Machine-learning estimates for known or invented materials (not first-principles results)

NbRh3(111) (Pm-3m) on top of TaN(100) (Fm-3m)
functional: ML-r2SCAN+rVV10
remark: this method failed a lab check
ideal work of separation: 3.7 J m-2

Cs2OSeCl4 [Cmcm, #63], (010) slab, from the bulk band edges
functional: ML-hybrid DFT (HSE06)
VBM depth below vacuum: 6.6 eV

amorphous N40Si24H29O7 at 2.627 g/cm³
functional: ML-DFT (r2SCAN)
remark: a learned potential made the glass
static dielectric constant: 6.5

SrLaCuS3 [Pnma, #62], H_i
functional: an ML model of the study of a defect (r2SCAN, against HSE06's band edges)
remark: further charges may be stable
defect formation energy at mid-gap under the most favorable growth conditions: 1.5 eV

Nb(110) on a Ta2O5(100) substrate
functional: ML-r2SCAN+rVV10 with HSE06 band edges
n-type Schottky barrier: 0.8 eV

crystalline W3TiN4 on amorphous HfSiO4 with 4.5 O/nm² between them
functional: ML-DFT (r2SCAN)
remark: a learned potential made the glass
work of separation W_sep without relaxation: 2.7 J m-2

ML MoSe2/Td-MoTe2
functional: ML-r2SCAN+rVV10 with HSE06 band edges
remark: this method failed a lab check
n-type Schottky barrier: 0.9 eV

BaAs2S3 [P-3m1, #164]
functional: ML-DFT (r2SCAN)
enthalpy of formation: -0.8 eV/atom

Pd(111) on TaN-ended Ta2N(−12−11) (ε-Fe2N structure)
functional: ML-r2SCAN+rVV10
remark: this method failed a lab check
ideal work of separation: 4.6 J m-2

BaIrBr5 [P2_1, #4], (10-1) slab
functional: ML-DFT (r2SCAN)
VBM depth below vacuum: 6.1 eV

Y3CdAlS7 [P-1, #2]
functional: ML-DFT (r2SCAN)
high-frequency dielectric constant ε_∞: 6.1

amorphous Te77Hf23 oxide
functional: ML-r2SCAN+rVV10
remark: a learned potential made the glass
Young modulus: 54 GPa